Machine-learning estimates, not calculations

surrogate HSE06 predicts that Zn on the Zr site paired with interstitial Na in monoclinic ZrO2 (remark: shallow levels aren't counted) has a thermodynamic charge transition level (0/-1) from the valence band of 1 eV. ML-predicted HSE06 gives a nearest-neighbor pair of a Zn_Al substitution and Ca at an Al site in alpha-Al2O3 [R-3c] (remark: shallow levels aren't counted) a ε(0/-1) above the valence band maximum of 1.18 eV. ML-HSE06 predicts that F on Si's site next to P on Si's site in 4H-SiC has an association energy for F_Si(+1) + P_Si(+1) → F_Si–P_Si(+2) of 0.22 eV. ML-estimated HSE06 predicts that In occupying one Hf site and Nb on the Hf sublattice side by side in monoclinic HfO2 [P21/c] (remark: shallow levels aren't counted) has a E(+1/0) − E_VBM of 0.35 eV. estimated HSE06 gives the C_O-V_Ga complex in β-Ga2O3 (remark: shallow levels aren't counted) a ε(+3/+1) − E_V of 2.51 eV. ML-estimated HSE06 predicts that Sb occupying one Si site with the Cr_i defect as its nearest neighbour in diamond cubic Si [Fd-3m] has a binding energy of the +2 complex of -0.36 eV.